Estimated by a model fitted to DFT

ML-estimated DFT (r2SCAN) predicts that diffusion of carbon-site tin via carbon vacancies in SiC [P63mc] (4H, charge state -1) has a migration barrier of 5.11 eV. ML-predicted DFT (r2SCAN) gives Au migration by the interstitial mechanism in TiO2 [I41/amd] (anatase, charge +2) a migration barrier of 1.35 eV. ML-predicted DFT (r2SCAN) gives interstitial carbon diffusion in HfO2 [P21/c] (monoclinic, charge state 0) a migration barrier of 2.09 eV. ML-predicted hybrid DFT (HSE06) gives interstitial zirconium diffusion in GaN [P63mc] (wurtzite, charge state +2) a migration barrier of 1.83 eV.